Properties predicted by machine learning for known or invented materials (not first-principles results).

With ML-r²SCAN with HSE06 band edges, we obtain for an Y3Si5 contact on β-Ga2O3(-201) (remark: this method failed a lab check) an electron injection barrier of -0.30 eV.
Calculations on P42/mnm TaO2(100) on Fm-3m PbPo(111) with ML-r²SCAN+rVV10 with HSE06 band edges (remark: this method failed a lab check) yield an electron injection barrier of -0.11 eV.